Estimates for ideal, clean interfaces

crystal; functional; remark; interfacial work of separation [J m⁻²]
Cu₃Au(111)/Pd₂Si(0001) (Fe2P type) interface; ML-predicted r²SCAN+rVV10; this method has passed no lab check, and failed one on pairs that react; 2.71
P4/mbm Nb3B2(100) on P4/mbm RbAlF4(100); ML-predicted r²SCAN+rVV10; this method failed a lab check: work of separation; 1.01